Values estimated by a neural network for real and hypothetical materials.

Within ML-r2SCAN with HSE06 band edges, V_{Tl} in monoclinic LaPuS2Te2Tl2 (space group No. 10) (in the growth environment that most promotes this defect) (remark: further charges may be stable) is found to have a defect formation energy at mid-gap of -0.06 eV. Ga_{i} in monoclinic O9S2Zn3 (space group No. 11) (in the growth environment that most promotes this defect) was studied in ML-r2SCAN with HSE06 band edges (remark: further charges may be stable), where its defect formation energy at mid-gap equals 2.83 eV. N_{Se} in orthorhombic InNa2Se4Tl (space group No. 38) (in the growth environment that most promotes this defect) was studied in ML-r2SCAN+rVV10 with HSE06 band edges (remark: further charges may be stable), where its defect formation energy at mid-gap equals 3.86 eV. Al_{Zn} in tetragonal As4BeSn2Zn (space group No. 82) (in the growth environment that most promotes this defect) was studied in ML-r2SCAN with HSE06 band edges (remark: further charges may be stable), where its defect formation energy at mid-gap equals 0.23 eV. Within ML-r2SCAN with HSE06 band edges, V_{F} in monoclinic BaF4La2S2 (space group No. 14) (in the growth environment that most promotes this defect) (remark: further charges may be stable) is found to have a defect formation energy at mid-gap of -0.30 eV. Within an ML model of the study of a defect (r2SCAN+rVV10, against HSE06's band edges), N_{Te} in orthorhombic BiMn2Te (space group No. 51) (remark: further charges may be stable) is found to have a defect formation energy at mid-gap under the most favorable growth conditions of 2.34 eV. W_{Sb} in tetragonal AlO5SbSr2 (space group No. 139) (in the growth environment that most promotes this defect) was studied in ML-r2SCAN with HSE06 band edges (remark: further charges may be stable), where its defect formation energy at mid-gap equals 2.25 eV. Within ML-r2SCAN+rVV10 with HSE06 band edges, O_{Sb} in orthorhombic Ca2MgSb2 (space group No. 36) (in the growth environment that most promotes this defect) (remark: further charges may be stable) is found to have a defect formation energy at mid-gap of 2.07 eV.